# Values estimated by a neural network for real and hypothetical materials

formula, space group, case, theory, E_vac − E_VBM [eV]
trigonal CsKZn₂Sb₂, P-3m1, "(02-21)-oriented surface, from the bulk band edges", ML-HSE, 3.48
monoclinic RbVP₂O₇, P2₁/c, "(100)-oriented surface, from the bulk band edges", ML-r²SCAN, 5.81